| formula | space group | method | bulk modulus B_0 [GPa] |
|---|---|---|---|
| hexagonal MgAu₆Zn₆ | P6/mmm | ML-r²SCAN | 118 |